Estimates, from a fitted model

Columns: ML-estimated bandgap [electronvolts]; ML-estimated highest phonon frequency [cm-1]; ML-estimated point of fusion [K]; ML-estimated θ_D [kelvins]; ML-estimated enthalpy of formation ΔH_f [eV/atom]
Rb1.56Ni0.46Ti7.54O16 is 2.64 914 1774 530 -3.13
Rb0.8K0.2Bi3Se5 is 0.54 173 1010 150 -0.51
Hf3FeSe6 is 0.48 239 1659 230 -1.27
Rb0.03Cs0.97PbI3 is 1.86 112 760 100 -1.07
Cu6Rb3SbP4S16 is 2.29 567 917 260 -0.60
SnRb4Br8 is 2.90 199 744 120 -1.61
NdBaBS4 is 3.11 729 1465 260 -1.81
KHoTe2 is 2.36 152 1595 190 -1.58
V1.98As0.02PbO6 is 2.63 968 1164 330 -2.11
LaAuOSe0.25S0.75 is 2.04 493 1583 220 -2.11
As0.78P0.22 is 0.38 373 797 240 -0.01
CeYb0.53Ga0.47S3 is 1.55 360 1698 280 -2.01
Ba2Bi0.44As1.56Se5 is 1.26 274 1121 190 -1.15
Sr1.98Mg0.02CuWO6 is 2.40 856 1969 360 -2.53
Sr5CdGa6Se15 is 2.57 291 1233 220 -1.33
PrAs0.01P0.99Se3 (R-3) is 1.81 411 1249 210 -1.18